Formula  Theory  Remark  Electron barrier from the first layer into the second [eV]
Al0.5Ga0.5As0.75Sb0.25/In0.5625Al0.4375As on AlAs0.6875Sb0.3125(001)  ML-HSE06 + spin-orbit coupling  this method failed a lab check  -0.4
Al0.8125Ga0.1875As/In0.3125Ga0.6875As0.9375P0.0625, strained to GaAs (001)  ML-HSE06 + spin-orbit coupling  this method failed a lab check  -0.5
In0.0625Al0.9375P/In0.5625Al0.25Ga0.1875P, strained to AlAs0.625Sb0.375 (001)  ML-HSE06 + spin-orbit coupling  this method failed a lab check  0.4
In0.625Ga0.375As0.6875P0.3125/Hg0.3125Cd0.6875S on In0.0625Al0.9375P(001)  ML-HSE06 + spin-orbit coupling  this method failed a lab check  -0.6
In0.0625Al0.9375N/Al0.875Ga0.125N, strained to GaN (0001)  ML-HSE06 + spin-orbit coupling  this method failed a lab check  0.2
InAs/CdS0.4375Se0.1875Te0.375, strained to InAs (110)  ML-HSE06 + spin-orbit coupling  this method failed a lab check  0.5
Al0.0625Ga0.9375As0.3125P0.6875/In0.5Al0.5As0.3125P0.6875 on InP(001)  ML-HSE06 + spin-orbit coupling  this method failed a lab check  0.3
In0.125Al0.125Ga0.75As/InP on GaAs(001)  ML-HSE06 + spin-orbit coupling  this method failed a lab check  -0.1
In0.5Ga0.5P/Hg0.3125Mg0.6875S, strained to GaAs (001)  ML-HSE06 + spin-orbit coupling  this method failed a lab check  -0.5
In0.375Ga0.625As0.8125Sb0.1875/In0.4375Al0.5625As on GaAs0.625Sb0.375(001)  ML-HSE06 + spin-orbit coupling  this method failed a lab check  0.5
In0.1875Ga0.8125As0.1875P0.8125/In0.3125Ga0.6875P on GaAs(001)  ML-HSE06 + spin-orbit coupling  this method failed a lab check  0.0
In0.5625Al0.4375As0.4375Sb0.5625/ZnSe0.3125Te0.6875, strained to In0.1875Ga0.8125Sb (001)  ML-HSE06 + spin-orbit coupling  this method failed a lab check  0.3
In0.75Ga0.25As/GaAs on AlAs(001)  ML-HSE06 + spin-orbit coupling  this method failed a lab check  0.5
GaAs/Al0.25Ga0.75As0.0625Sb0.9375, strained to InP (001)  ML-HSE06 + spin-orbit coupling  this method failed a lab check  0.7
In0.1875Al0.625Ga0.1875As/AlAs0.3125P0.625Sb0.0625, strained to InP (001)  ML-HSE06 + spin-orbit coupling  this method failed a lab check  -0.4
InAs0.625P0.375/GaAs0.875P0.125, strained to InP (001)  ML-HSE06 + spin-orbit coupling  this method failed a lab check  0.3
In0.125Al0.875As/Al0.25Ga0.75As0.0625P0.9375 on Si0.5Ge0.5(001)  ML-HSE06 + spin-orbit coupling  this method failed a lab check  0.0
In0.4375Al0.5625As/InP on In0.75Al0.25As(001)  ML-HSE06 + spin-orbit coupling  this method failed a lab check  -0.3
Cd0.1875Mg0.8125Se/In0.4375Al0.3125Ga0.25As, strained to In0.625Al0.375As (001)  ML-HSE06 + spin-orbit coupling  this method failed a lab check  -0.5
In0.125Ga0.875Sb/GaAs0.0625Sb0.9375, strained to InP (001)  ML-HSE06 + spin-orbit coupling  this method failed a lab check  0.1
In0.875Ga0.125P/In0.75Al0.25As, strained to AlAs (001)  ML-HSE06 + spin-orbit coupling  this method failed a lab check  -0.1
Cd0.25Zn0.75O/GaN, strained to GaN (0001)  ML-HSE06 + spin-orbit coupling  this method failed a lab check  0.9
Si/Si0.46875Ge0.53125, strained to Ge0.875Sn0.125 (001)  ML-HSE06 + spin-orbit coupling  this method failed a lab check  0.4
MgS0.1875Se0.8125/InP on Hg0.5625Mg0.4375S(001)  ML-HSE06 + spin-orbit coupling  this method failed a lab check  -0.8